Compound	Space group	Theory	Modulus of elasticity in shear [GPa]
Li2BiInS4	Pmn21	ML-r2SCAN+rVV10	13.0